PtHfSe₃ (P2₁/c, No. 14) by ML-r2SCAN+rVV10 → E_form -1.00 eV atom⁻¹
AgLiTe (P4/nmm, No. 129), (201) surface plane by ML-r2SCAN+rVV10 → surface energy per unit area 0.43 J m⁻²
Mg₂NbN₃ (C2/c, No. 15), Zn_Mg by ML-r2SCAN with HSE06 band edges (remark: further charges may be stable) → (+1/0) donor level above the valence band 0.01 eV
SrW₅B₁₈ (P3m1, No. 156) by ML-r2SCAN → modulus of rigidity (G) 192 GPa
Zr3Ru3OsBe2 (P4322), (111) surface by ML-r2SCAN → surface energy per unit area 2.45 J m⁻²
HfRu₂Sb (Fm-3m, No. 225) by ML-r2SCAN+rVV10 → modulus of rigidity (G) 65 GPa
Mg₁₁Be₆Hg₃Te₂₀ (Pm-3m, No. 221), at 300 K by ML-r2SCAN → lattice thermal conductivity without isotope scattering 1.84 W/(m·K)
TiP2O7 (P21) by ML-HSE06 → estimated VBM–CBM gap 4.58 eV
ordered ZnTe₀.₂₅S₀.₇₅ (R3m, No. 160), Te_Zn by ML-HSE06 (remark: further charges may be stable) → (+1/0) donor level above the valence band 0.06 eV
LaPdZnAl₂ (Imm2, No. 44), (011) surface plane by ML-RPBE → ΔE_C (RPBE) 2.39 eV
Fe₅Co₅Si₆ (I4₁/amd, No. 141) by ML-r2SCAN → E_form -0.34 eV atom⁻¹
Ba₂SrLi₃N₃ (I-43m, No. 217), (100) surface plane, from the bulk band edges by ML-HSE06 → ionisation energy 2.22 eV
Sr₄ZnO₅ (C2/m, No. 12), Li_Zn, in the growth that favours it most by ML-r2SCAN with HSE06 band edges (remark: further charges may be stable) → midgap formation energy -0.45 eV
MoPd14Cu (P4/mmm) by ML-r2SCAN → E_form -0.04 eV atom⁻¹
MgO(100)/CuInTe₂(001) by ML-r2SCAN+rVV10 with HSE06 band edges → valence-band offset (MgO minus CuInTe₂) -1.03 eV
Sr2ZnGe3 (Cm) by ML-r2SCAN → estimated VBM–CBM gap 0.00 eV
BaCa₂Se₃ (P-3m1, No. 164), (0001) surface plane, from the bulk band edges by ML-r2SCAN+rVV10 → ionisation energy 2.78 eV
Li₂W₄Al₃C₃ (I4/mcm, No. 140) by ML-r2SCAN → ω_p 3.25 eV
Sr₇PtSn₈O₂₄ (P1, No. 1) by ML-r2SCAN → estimated VBM–CBM gap 1.33 eV
Sr₂AlB₃O₈ (P-31m, No. 162) by ML-r2SCAN → isotope-pure κ_ph at T = 300 K, averaged over directions (BTE, r2SCAN) 5.0 W/(m·K)
Cd₆Te₅S (P-42₁m, No. 113), S_Cd, in the growth that favours it most by ML-r2SCAN+rVV10 with HSE06 band edges (remark: further charges may be stable) → midgap formation energy 2.09 eV
Sr₂AlSi₃ (P6/mmm, No. 191) by ML-r2SCAN → ω_p 3.96 eV
film of Zr₂Ag on InGaAs₂(001) by ML-r2SCAN → interfacial energy -1.02 J m⁻²
amorphous Se₅₈Sb₂₆As₁₆ by ML-r2SCAN with HSE06's shift (remark: a learned potential made the glass; this method failed a lab check) → estimated optical band gap E_g from the Tauc plot 1.39 eV
SnSe(010) [Cmcm]/HfGeO₄(001) by ML-r2SCAN+rVV10 with HSE06 band edges → valence-band offset (SnSe minus HfGeO₄) 4.49 eV
Rb2Ge2S5 (C2/c), (011) surface by ML-r2SCAN+U+rVV10 → ionisation energy 5.41 eV
Mn₁₈Be₈InSi₂₇ (P4mm, No. 99) by ML-r2SCAN → bulk modulus 209 GPa
MgS0.875Te0.125/Si0.78125Ge0.09375Sn0.125 on Zn0.875Cd0.125Se(001) by ML-HSE06+SOC (remark: this method failed a lab check) → valence-band offset (MgS₀.₈₇₅Te₀.₁₂₅ minus Si₀.₇₈₁₂₅Ge₀.₀₉₃₇₅Sn₀.₁₂₅) -1.74 eV
BaMnSbF (P4/nmm, No. 129), at 300 K by ML-r2SCAN+rVV10 → lattice thermal conductivity without isotope scattering 5.1 W/(m·K)
WSb gate electrode on amorphous ZrO₂ by ML-r2SCAN (remark: a learned potential made the glass; this method failed a lab check) → metal gate effective work function 4.50 eV
NiAl(110) on top of MoB₂(01−12) by ML-r2SCAN+rVV10 (remark: this method failed a lab check) → interfacial work of separation 3.17 J m⁻²
ZrSbAs (Cmcm, No. 63) by ML-r2SCAN+rVV10 → E_form -0.77 eV atom⁻¹